Estimates, from a fitted model

Columns: ML-estimated incompressibility [GPa]; ML-estimated thermal conductivity [W/(m K)]; ML-estimated enthalpy of formation ΔH_f [eV/atom]; ML-estimated mean atomic volume [Å³]
EuPd3S3.84Se0.16: 103 2.0 -0.95 18.73
Na1 O6 Os2: 160 5.9 -1.22 12.41
Hf2 N1 Sn1: 175 26 -1.15 16.54
Ba$_{0.06}$Sr$_{0.94}$: 12.1 19 -0.01 56.0
Fe0.6Ge0.4: 135 4.3 -0.13 13.12
Cs1 F12 Fe3 Sr1: 40.5 1.8 -2.93 15.11
VH5 (space group Pnma): 24.0 6.0 0.07 7.54
S2 Sb1: 29.3 2.0 -0.25 23.6
Ag$_{0.3}$Cu$_{1.5}$Se: 74 0.53 -0.18 17.52
HfPdIrGa: 200 10 -0.86 15.71
Co2B3: 269 34 -0.25 7.63
Ge$_{0.7}$Sb$_{6.3}$Mo$_{3}$: 113 2.9 -0.11 21.8
CeIr$_{0.9}$Os$_{0.1}$In$_{5}$: 87 30 -0.46 23.3
F3 Rb1: 16.5 1.0 -1.50 17.86
As12 Ni4 Sm1: 112 7.0 -0.38 17.49
EuCo2As1.9P0.1: 51 11 -0.71 17.20
K2 Mo2 O8 Sr1: 38.5 1.8 -2.42 16.69
Fe$_{2.99}$Co$_{0.01}$N: 162 11 -0.08 10.40
Ge1 Ir1 La1: 119 4.0 -0.90 22.0
La1 S3 Sc1: 79 1.8 -2.36 22.4
Cr2 Ho6 O27 Sn6: 156 2.9 -2.69 12.62
Dy3 O7 V1: 141 1.4 -3.51 12.98
Ca$_{0.28}$Mn$_{0.72}$In$_{2}$O$_{4}$: 162 4.2 -2.05 12.76
Al$_{2.01}$SiO$_{5.37}$F$_{0.63}$H$_{0.43}$: 162 6.0 -3.25 9.42
Pt2 Zr1: 199 14 -1.02 17.01
Cl3 Rb1 Sn1: 16.8 0.65 -1.59 32.2
H5 S7: 8.7 1.9 -0.08 17.05
H2 Se1 (space group Pbcm, no. 57): 8.3 4.0 -0.07 16.89
NdTi2: 64 8 -0.01 22.5
BTa$_{0.48}$W$_{0.52}$: 337 44 -0.64 10.60
CsGaGeO4: 44.9 2.6 -2.17 17.70
BiBr5Ca2: 18.3 0.68 -1.78 33.7